At the ML-r2SCANh level, Ag2Zn4W4GeO16F6 (C2/m) shows a low-frequency dielectric constant of 14.
According to ML-r2SCAN and r2SCAN+rVV10, BaLi6LaZnSn2As7 (P21/c, #14) has a low-frequency dielectric constant of 19.
According to ML-r2SCAN+U and HSE06, Mg3Cr2Ge3O12 (Ia-3d, #230) has a low-frequency dielectric constant of 15.
At the ML-hybrid DFT (HSE06) level, AuBS2 (Cc, #9) shows a low-frequency dielectric constant of 6.3.
At the ML-hybrid DFT (HSE06) level, CuCdGaS3 (C2221) shows a low-frequency dielectric constant of 9.
According to ML-DFT (r2SCAN), Hg2RuO4 (Fddd, #70) has a low-frequency dielectric constant of 12.
According to ML-DFT (r2SCAN), La22GdThO32Cl8 (P4mm, #99) has a low-frequency dielectric constant of 20.
According to ML-DFT (r2SCAN), BaNbSbO6 (P21, #4) has a low-frequency dielectric constant of 15.